Crystal	Symmetry	Functional	Luminous transmittance of a 10 nm thick film [%]
Y6Pt5Ni	Immm, #71	ML-r²SCAN	43.1
Ta2TiV3Ni6	Immm, #71	ML-r²SCAN	20.0
Ca3Pd2Al4	C2/m, #12	ML-r²SCAN	33.7
Cd2B6P4Rh	P4_2/mmc, #131	ML-r²SCAN	36.0
Pt2CuW	I4/mmm, #139	ML-r²SCAN	16.0
HfRuSb2	P-3m1, #164	ML-r²SCAN	25.8
La5Mg2Ir	I4/mcm, #140	ML-r²SCAN	30.8
ZrPb	I4_1/amd, #141	ML-r²SCAN	21.5